In place of calculations or measurements, all entries below give a machine-learned model's estimate of what the named method would yield. Some random noise has been added.

Using ML-predicted DFT (r2SCAN), we find that the segregation energy (final minus initial energy as the dopant leaves the semiconductor interior for the best interface site) for the a-SiO<sub>2</sub>/Ge(100) heterointerface hosting an extra sodium atom between lattice sites (remark: an idealized interface; a learned potential made the glass) is -3.7 eV.
The table lists the ML-predicted hybrid DFT (HSE06) binding energy (positive if they attract) (between neutral defects) for a vacancy of As next to Sc on B's site in cubic BAs (F-43m) as 3.67 eV.
The predicted binding energy (positive if they attract) (between neutral defects) for a vacancy–Br defect pair (VIn–BrO) in IGZO (InGaZnO$_4$) (P2/m, #10, ordered alloy structure), using ML-predicted hybrid DFT (HSE06), is 4.0 eV.
Modelling an interstitial hydrogen atom at the junction of Ru<sub>2</sub>Si (Co2Si type) and SiGe(100) (remark: an idealized interface) with ML-predicted DFT (r2SCAN), one finds that the interface segregation energy is -1.1 eV.
We consider the vacancy-W pair (v$_\text{Al}$–W$_\text{i}$) in zinc-blende AlAs, for which the ML-predicted hybrid DFT (HSE06) binding energy for neutral defects (positive means attraction) is about 4.20 eV.
With ML-predicted DFT (r2SCAN), the best-site segregation energy for one zirconium atom in an interstitial position located at the Si(100)/Hf boundary (remark: an idealized interface) is -1.0 eV.
ML-predicted DFT (r2SCAN) | an interface between NiSi<sub>2</sub> and Ge(110) containing tin on a host lattice site (remark: an idealized interface) | segregation energy | about -0.2 eV
Density functional theory with ML-predicted hybrid DFT (HSE06) puts the binding energy (positive if they attract) (between neutral defects) for a vacancy of N next to interstitial B in BN (F-43m) at 6.6 eV.
Checked the ML-predicted hybrid DFT (HSE06) Eb (energy released on pairing) for neutral pair from neutral constituents for B on Si's site next to interstitial Pt in diamond cubic Si (Fd-3m) and got about 0.9 eV.
Modelling the nickel-iron pair (Niᵢ–Feᵢ) in indium phosphide with ML-predicted hybrid DFT (HSE06), one finds that the binding energy for neutral defects (energy released on pairing) is 1.1 eV.
ML-predicted hybrid DFT (HSE06) trap binding energy (last interstitial only, all species neutral, positive if trapped) for the defect in silicon (Si) made by adding an interstitial gold atom to a dopant-vacancy complex of composition Sn2V: 4.3 eV.
We consider the dopant-decorated vacancy C2S2V in germanium (Ge), for which the ML-predicted hybrid DFT (HSE06) total binding energy (fully separated minus clustered, neutral charge states throughout) is 4.8 eV.
For the segregation energy per dopant atom for the TaGe<sub>2</sub>/Si(110) heterointerface hosting the F_i defect (remark: an idealized interface), the ML-predicted DFT (r2SCAN) value is about -1.2 eV.
The ML-predicted hybrid DFT (HSE06) data give the binding energy (positive if they attract) (between neutral defects) for Br_{Si}-Bi_{Si} in diamond cubic Si as 1.5 eV.
Estimated relaxed work of adhesion for Au(111) on La<sub>2</sub>O<sub>3</sub>(0001) (A-type sesquioxide type) with hydrogen at a dose of 1.3e15 cm^-2 between them (remark: not checked against measurements) (ML-predicted DFT (r2SCAN)): about 0.2 J/m².
